Formula  Space group  Method  Formation energy [eV atom⁻¹]
C3 Cr1 Ga21 N2 Rh1  No. 5  ML-r2SCAN meta-GGA  -0.1
S2 Te2 V3  No. 12  ML-r2SCAN meta-GGA  -0.9
Cu1 Gd2 K1 Se4  No. 63  ML-r²SCAN+rVV10  -1.7
Ba8 Bi4 Ga1 O24 Sc3  No. 221  ML-r2SCAN meta-GGA  -2.5
Ba2 Co1 Zn6  No. 164  ML-r2SCAN meta-GGA  -0.1
Mo2P2N  P63/mmc  ML-r2SCAN meta-GGA  -0.5
Cd2 Co2 Na2 Ni1  No. 174  ML-r2SCAN meta-GGA  0.2
Fe1 Pd1 Se3  No. 186  ML-HSE06+D3  -0.3